Machine-learning estimates, not calculations

dimolybdenum nitride (001)/LaZn5(10-10) interface / ML-r2SCAN+rVV10 / work of separation per unit area: 2.76 J m⁻²
Zr3Si(100)/LuRh2(110) interface / ML-r2SCAN+rVV10 / work of separation per unit area: 4.46 J m⁻²
magnesium antimonide (10-11)/La2Pd2O5(100) interface / ML-r2SCAN+rVV10 / work of separation per unit area: 1.19 J m⁻²
CoGa(110)/silica(100) (P4_12_12) interface / ML-r2SCAN+rVV10 (remark: this method failed a lab check: work of separation) / work of separation per unit area: 2.1 J m⁻²
rhenium(0001)/niobium carbide (100) interface / ML-r2SCAN+rVV10 / work of separation per unit area: 3.68 J m⁻²
Pnma HfSi(001) on P-3m1 SrMg2As2(0001) / ML-r2SCAN+rVV10 (remark: this method failed a lab check: work of separation) / work of separation per unit area: 1.37 J m⁻²
tin selenide (100) (Pnma)/CaCd2As2(10-11) interface / ML-r2SCAN+rVV10 / work of separation per unit area: 0.49 J m⁻²
trivanadium silicide (100)/cobalt aluminide (110) interface / ML-r2SCAN+rVV10 / work of separation per unit area: 4.1 J m⁻²
ditungsten carbide (111)/hafnium(10-10) interface / ML-r2SCAN+rVV10 / work of separation per unit area: 4.99 J m⁻²
rock salt-structured hafnium nitride (001)–nickel(111) interface / ML-r2SCAN+rVV10 (remark: this method has passed no lab check, and failed one on pairs that react) / interface separation energy: 3.67 J m⁻²
LaRu2(111)/potassium peroxide (111) interface / ML-r2SCAN+rVV10 (remark: this method failed a lab check: work of separation) / work of separation per unit area: 1.48 J m⁻²
ZrW2(111)/CoSn(0001) interface / ML-r2SCAN+rVV10 / work of separation per unit area: 5.13 J m⁻²
ditungsten boride (211)/Ca3SnO(110) interface / ML-r2SCAN+rVV10 (remark: this method failed a lab check: work of separation) / work of separation per unit area: 1.65 J m⁻²
AuSn4(110)/zirconium(10-10) interface / ML-r2SCAN+rVV10 / work of separation per unit area: 2.8 J m⁻²
TbZn(110)/indium(110) interface / ML-r2SCAN+rVV10 / work of separation per unit area: 1.77 J m⁻²
BaCu4S3(010)/Al6Ge5(11-20) interface / ML-r2SCAN+rVV10 / work of separation per unit area: 0.82 J m⁻²